Every entry in this file is a machine-learned estimate of what the listed functional would return, not a calculated or measured result. Some random noise has been added.

Evaluating the segregation energy (negative when the best interface site is more stable than a site inside the semiconductor) for the Zr5Ge3 (Mn5Si3 type)/Si(111) interface with Cl at an interstitial site (remark: an idealized interface) with ML-predicted r2SCAN gives -4.25 eV.
Note on the Cl_i defect at the interface that Ge(001) forms with amorphous Al0.8Y0.2O1.5 (remark: an idealized interface; a learned potential made the glass): interface segregation energy (lowest-energy interface site minus semiconductor bulk site) with ML-predicted r2SCAN is about -3.98 eV.
If you need the best-site segregation energy for the Zn_i defect at the Sc5Si3/SiGe(001) interface (remark: an idealized interface), ML-predicted r2SCAN gives -2.23 eV.
We consider an extra Mn atom between lattice sites at the junction of Re and SiGe(110) (remark: an idealized interface), for which the ML-predicted r2SCAN segregation energy (dopant energy at the best interface site minus that inside the semiconductor) is about -2.3 eV.
The ML-predicted r2SCAN number for the segregation energy of a single Be atom replacing Si at the interface of Si(001) with an overlayer of Sr (remark: an idealized interface) is -1.4 eV.
When an interface between Ti and SiGe(110) containing substitutional Zn on the Si site (remark: an idealized interface) is treated with ML-predicted r2SCAN, the segregation energy (negative when the best interface site is more stable than a site inside the semiconductor) is about -1.51 eV.
Note on an interface between Na and SiGe(001) containing Te occupying one Si site (remark: an idealized interface): best-site segregation energy (interface minus semiconductor interior) with ML-predicted r2SCAN is -1.63 eV.
Checked the ML-predicted r2SCAN minimum segregation energy (interface minus semiconductor interior, at the most favourable site) for interstitial Nb placed at the HfGe2-on-Si(110) interface (remark: an idealized interface) and got -2.0 eV.
[ML-predicted r2SCAN] The interface segregation energy for Cu at an interstitial site at the interface between Tm (hcp) and SiGe(001) (remark: an idealized interface) is -1.92 eV.
Within ML-predicted r2SCAN, the interfacial segregation energy for one Sn atom in place of a host Si atom sitting between the EuSi2 film and the SiGe(001) surface (remark: an idealized interface) comes to about -0.5 eV.
For a system consisting of an interstitial Hf atom at the buried interface of PtGa2-covered Ge(111) (remark: an idealized interface), the ML-predicted r2SCAN interfacial segregation energy is -3.2 eV.
Estimated segregation energy (best interface site versus semiconductor bulk, negative values favour pile-up) for an extra Zn atom between lattice sites at the NbGe2/Si(110) interface (remark: an idealized interface) (ML-predicted r2SCAN): -2.4 eV.
